Within ML-r²SCAN and r²SCAN+rVV10, Ge2P4Sr3 (No. 15) is found to have an electronic contribution to the dielectric constant of 8.5.
Mg5Sb4Sr (No. 164) was studied in ML-r²SCAN, where its r2SCAN high-frequency relative permittivity equals 9.9.
Ga4O15Sc2Sr6 (No. 5) was studied in ML-r²SCAN, where its r2SCAN high-frequency relative permittivity equals 3.56.
Within ML-r²SCAN, Mo2O8Sn (No. 217) is found to have a r2SCAN high-frequency relative permittivity of 3.26.
F13Sb4Y (No. 160) was studied in ML-HSE06, where its electronic contribution to the dielectric constant equals 2.64.
Within ML-HSE06, F7PSr (No. 2) is found to have an electronic contribution to the dielectric constant of 1.99.
GeSb4Te7 (No. 1) was studied in ML-HSE06, where its electronic contribution to the dielectric constant equals 28.8.
Within ML-r²SCAN, LiAuSi2Br6 (Pa-3) is found to have a r2SCAN high-frequency relative permittivity of 3.46.
Within ML-r²SCAN, GaIrSe3 (No. 62) is found to have an electronic contribution to the dielectric constant of 9.0.
CaCoMgO8P2 (No. 2) was studied in ML-r²SCAN+U and HSE06, where its electronic contribution to the dielectric constant equals 2.81.
Within ML-r²SCAN and r²SCAN+rVV10, AlCu2InTe4 (No. 82) is found to have an electronic contribution to the dielectric constant of 9.9.
Within ML-r²SCAN, HoO4Ta2 (No. 58) is found to have a r2SCAN high-frequency relative permittivity of 7.97.
Within ML-r²SCAN, Al3CaLaNpO10 (No. 7) is found to have an electronic contribution to the dielectric constant of 4.56.
Ba2CrFeO6 (No. 225) was studied in ML-HSE06, where its electronic contribution to the dielectric constant equals 6.84.
ZrV2O5 (Pmc21) was studied in ML-HSE06, where its electronic contribution to the dielectric constant equals 5.28.
Ba2MoNi3O13ScY (No. 2) was studied in ML-r²SCAN+U and HSE06, where its electronic contribution to the dielectric constant equals 5.52.
K3PdF7 (Pmm2) was studied in ML-HSE06, where its electronic contribution to the dielectric constant equals 2.16.
Hg2MgS3 (No. 156) was studied in ML-r²SCAN, where its r2SCAN high-frequency relative permittivity equals 7.11.
CrLiO6Te2 (No. 4) was studied in ML-r²SCAN+U and HSE06, where its electronic contribution to the dielectric constant equals 3.92.
KOsBeH7 (P1) was studied in ML-r²SCAN, where its electronic contribution to the dielectric constant equals 3.09.
Within ML-HSE06, La2O6W (No. 19) is found to have an electronic contribution to the dielectric constant of 4.18.
Within ML-HSE06, Al9CrO12(YO3)2 (P1) is found to have an electronic contribution to the dielectric constant of 3.13.
Rb6Na4Se5 (Pnma) was studied in ML-r²SCAN, where its r2SCAN high-frequency relative permittivity equals 3.57.
Within ML-r²SCAN, KLa2O11Sb3 (No. 201) is found to have a r2SCAN high-frequency relative permittivity of 3.81.
Within ML-HSE06, BaF2O3W (No. 57) is found to have an electronic contribution to the dielectric constant of 3.04.
Cu2HgSeSiTe3 (No. 8) was studied in ML-r²SCAN, where its r2SCAN high-frequency relative permittivity equals 13.2.
Within ML-HSE06, on the structure from r²SCAN+U, MgO8Ti3Zn2 (No. 12) is found to have an electronic contribution to the dielectric constant of 4.70.
Within ML-HSE06, P11Si6Y3 (No. 87) is found to have an electronic contribution to the dielectric constant of 10.7.
Se3Tb4Te3 (No. 166) was studied in ML-r²SCAN, where its electronic contribution to the dielectric constant equals 7.49.
Within ML-r²SCAN+U and HSE06, AsO6Sc5 (No. 12) is found to have an electronic contribution to the dielectric constant of 5.56.
Within ML-r²SCAN, CrS4ScZn (No. 74) is found to have a r2SCAN high-frequency relative permittivity of 7.48.
Within ML-HSE06, MgMnO7Sr2Te (No. 225) is found to have an electronic contribution to the dielectric constant of 3.63.